## Mg3MoN4 (Pmn2_1), native N interstitial (N_i)
ML-HSE06 results
remark: further charges may be stable
charge-state transition level (0/−) referenced to the VBM: 2.7 eV

## Li2GeTe2S (Cmc21), interstitial Co
an ML model of the study of a defect (r2SCAN+rVV10, against HSE06's band edges) results
remark: further charges may be stable
ΔHf of the defect at EF = E_VBM + Eg/2 in its most favorable growth limit: 1.7 eV

## Nb3NiGa3 (C2/m)
ML-r2SCAN results
modulus of elasticity in shear: 89 GPa

## Ca3MgO4 (Cmmm), Li on the Mg site (Li_Mg)
ML-DD-RSH-CAM results
remark: further charges may be stable
charge-state transition level (0/−) referenced to the VBM: 1.7 eV

## Nb2O5 (Cc)
ML-r2SCAN results
static dielectric constant ε0: 41

## ZrSnO4 (I-4m2), diffusion of interstitial O, path: the easiest
ML-r2SCAN on a learned potential's paths results
activation barrier for hopping: 1.3 eV

## Al0.4375Ga0.5625As0.4375Sb0.5625/In0.5Al0.4375Ga0.0625As heterostructure on GaP(001)
ML-HSE06+SOC results
remark: this method failed a lab check
conduction band offset (In0.5Al0.4375Ga0.0625As relative to Al0.4375Ga0.5625As0.4375Sb0.5625): -0.1 eV

## NiNb4Se8 (P6_3/mmc)
ML-r2SCAN results
predicted electronic band gap: 0.0 eV

## non-crystalline Si0.82La0.18O1.59N0.22
ML-r2SCAN results
remark: a learned potential made the glass
formation energy: -2.8 eV/atom

## ZnCuSi4AgGeS12 (P-1), Ag vacancy
ML-DD-RSH-CAM results
remark: further charges may be stable
charge-state transition level (0/−) referenced to the VBM: 0.8 eV

## amorphous Hf0.8Ti0.2O2 on InP
ML-r2SCAN with hybrid band edges results
remark: a learned potential made the glass; this method failed a lab check
conduction band offset (Hf0.8Ti0.2O2 relative to InP): 2.1 eV

## MgGa4Se9 (Pnn2)
ML-r2SCAN+rVV10 results
me*: 0.6 mₑ

## HfW2(100) contact on ThS2(001)
ML-r2SCAN+rVV10 with HSE06 band edges results
remark: this method failed a lab check
φBn: 0.0 eV

## YGa2/diamond(110) stack
ML-r2SCAN results
interface energy E_int: 3.9 J/m^2

## NbIr2Zn (I4/mmm)
ML-PBEsol results
bulk modulus B: 270 GPa

## MgCr2SnSe6 (Cm)
ML-r2SCAN, without spin-orbit coupling, over all directions results
me*: 0.6 mₑ

## amorphous Sb49Te27Se24
ML-r2SCAN+rVV10 results
remark: a learned potential made the glass
Young's modulus of elasticity: 22 GPa

## V4Co2Te5 (Pnma)
ML-HSE06 results
predicted electronic band gap: 0.1 eV

## TaGa8Pd21 (P63/mmc)
ML-PBEsol results
bulk modulus B: 186 GPa

## F-43m AlSb(110) on I4/mmm Bi2O2Se(101)
ML-r2SCAN+rVV10 with HSE06 band edges results
valence band offset (AlSb relative to Bi2O2Se): 1.2 eV

## CeHgTl (P6_3mc)
ML-PBEsol results
intrinsic resistivity at 300 K: 81 micro-ohm cm

## FeVO4 (P4_2/mnm)
ML-r2SCAN results
optical dielectric constant calculated with r2SCAN: 8

## SrZr18Ti5Ga6Ag (I-4m2)
ML-HSE06 results
predicted electronic band gap: 0.0 eV

## InAlP (In fraction 0.625)/InGaP (In fraction 0.25) heterostructure on GaAs(001)
ML-HSE06+SOC results
remark: this method failed a lab check
conduction band offset (In0.25Ga0.75P relative to In0.625Al0.375P): 0.0 eV